Neural-network predictions for materials that may not exist (not calculations):

crystal; symmetry; case; theory; remark; result
SrZr4As6O24; R-3, no. 148; boron substituting for oxygen; ML-DD-RSH-CAM; further charges may be stable; transition level above valence band (0/-1) 5.76 eV
F-43m BAs(111)B on I41/amd TiO2(101); -; -; ML-r2SCAN+rVV10 with HSE06 band edges; -; valence offset (film less substrate) 3.34 eV
1L-MoSi2N4 supported on Ga (010); -; -; ML-r2SCAN+rVV10; -; unrelaxed work of separation 0.25 J/m²
In3Au3Eu; Pmmn, no. 59; -; ML-r²SCAN; -; shear modulus 22.8 GPa